amorphous Ta30Ti27La22Ge21 oxide by ML-DFT (r2SCAN) (remark: a learned potential made the glass) -> low-frequency dielectric constant 18.9
interface of β-Al1.5In0.25Ga0.25O3 with β-AlGaO3 grown on β-Al1.5Ga0.5O3(010) by an ML model of a dielectric-dependent hybrid + SOC (remark: this method failed a lab check) -> valence band step from β-AlGaO3 to β-Al1.5In0.25Ga0.25O3 -0.16 eV